F7 Ga1 Sn1 [#14]
functional: ML-DFT-r2SCAN
phonon contribution to the Helmholtz free energy (T = 600 K): -72 meV/atom

Ni2 O8 P2 Sr1 [#148]
functional: ML-r2SCAN+U
phonon contribution to the Helmholtz free energy (T = 600 K): -16 meV/atom

BaEu2Ge3Pt2O12 [Fm-3m]
functional: ML-DFT-r2SCAN
phonon contribution to the Helmholtz free energy (T = 600 K): -59 meV/atom

Au1 F5 Ni1 [#2]
functional: ML-DFT-r2SCAN
phonon contribution to the Helmholtz free energy (T = 600 K): -95 meV/atom

Co4 Ge1 Pt1 [#38]
functional: ML-DFT-r2SCAN
phonon contribution to the Helmholtz free energy (T = 600 K): -145 meV/atom

N7 P4 Rb1 [#62]
functional: ML-DFT-r2SCAN
phonon contribution to the Helmholtz free energy (T = 600 K): 32 meV/atom

Ca1 O4 Sc2 [#62]
functional: ML-DFT-r2SCAN
phonon contribution to the Helmholtz free energy (T = 600 K): -37 meV/atom

Al2 Mg2 Se4 Sr1 Te2 [#2]
functional: ML-r2SCAN+rVV10
phonon contribution to the Helmholtz free energy (T = 600 K): -175 meV/atom

Rb2Cu2US4 [C2/m]
functional: ML-r2SCAN+rVV10
phonon contribution to the Helmholtz free energy (T = 600 K): -179 meV/atom

Pt3 V1 [#139]
functional: ML-DFT-r2SCAN
phonon contribution to the Helmholtz free energy (T = 600 K): -178 meV/atom

TlCuBO4 [C2/c]
functional: ML-DFT-r2SCAN
phonon contribution to the Helmholtz free energy (T = 600 K): -32 meV/atom

Sr3FeRhO6 [R-3c]
functional: ML-DFT-r2SCAN
phonon contribution to the Helmholtz free energy (T = 600 K): -71 meV/atom

As1 Ca4 O1 Sb1 [#107]
functional: ML-DFT-r2SCAN
phonon contribution to the Helmholtz free energy (T = 600 K): -147 meV/atom

K2NaMgBr5 [Cmc21]
functional: ML-r2SCAN+rVV10
phonon contribution to the Helmholtz free energy (T = 600 K): -220 meV/atom

Lu2 Nb2 O21 Se4 Ta2 Ti1 [#2]
functional: ML-r2SCAN+rVV10
phonon contribution to the Helmholtz free energy (T = 600 K): -52 meV/atom

Cs1 Mg1 P3 Zn3 [#25]
functional: ML-DFT-r2SCAN
phonon contribution to the Helmholtz free energy (T = 600 K): -158 meV/atom

MgSe [P6422]
functional: ML-r2SCAN+rVV10
phonon contribution to the Helmholtz free energy (T = 600 K): -145 meV/atom

Al2 Cu2 S1 Te3 [#5]
functional: ML-r2SCAN+rVV10
phonon contribution to the Helmholtz free energy (T = 600 K): -161 meV/atom

Hf2 Li3 Rb3 S9 Zr1 [#1]
functional: ML-DFT-r2SCAN
phonon contribution to the Helmholtz free energy (T = 600 K): -142 meV/atom

VC4O4F6 [P-1]
functional: ML-r2SCAN+rVV10
phonon contribution to the Helmholtz free energy (T = 600 K): 0 meV/atom

Eu2GeSe4 [P21]
functional: ML-r2SCAN+rVV10
phonon contribution to the Helmholtz free energy (T = 600 K): -212 meV/atom

PtSnF6 [P-31c]
functional: ML-DFT-r2SCAN
phonon contribution to the Helmholtz free energy (T = 600 K): -100 meV/atom

S1 Te1 Y1 [#198]
functional: ML-DFT-r2SCAN
phonon contribution to the Helmholtz free energy (T = 600 K): -184 meV/atom

Ba1 Li2 S2 [#164]
functional: ML-DFT-r2SCAN
phonon contribution to the Helmholtz free energy (T = 600 K): -119 meV/atom